1. LaCuOSe(100) covered by BiF3(101): ML-r2SCAN+rVV10 with HSE06 band edges VBM of the film relative to the substrate -4.09 eV
2. Al4CuPd2 (R-3m, No. 166), (10-17) slab: ML-r2SCAN+rVV10 workfunction 4.56 eV
3. melt-quenched amorphous B0.68Ba0.32O1.34: ML-r2SCAN (remark: a learned potential made the glass) total dielectric constant (electronic + ionic) 8.5
4. SrGd2O4(001) covered by GaSb(100): ML-r2SCAN+rVV10 with HSE06 band edges (remark: 4f levels left out) VBM of the film relative to the substrate 3.39 eV
5. PdCoHo (Pnma, No. 62), (102) slab: ML-r2SCAN E_surf 1.53 J/m^2
6. GaTlI4 (P2_1/c, No. 14), (010) slab: ML-r2SCAN+rVV10 E_surf 0.14 J/m^2
7. interface of InxGa1−xAs (x = 0.8125) with Hg0.4375Zn0.125Mg0.4375Se, coherently strained to (001)-oriented GaSb: ML-HSE06 + spin-orbit coupling (remark: this method failed a lab check) VBM of the first layer relative to the second layer 0.77 eV
8. CoPt2Te2 (Pca21): ML-r2SCAN+rVV10 estimated energy gap 0.00 eV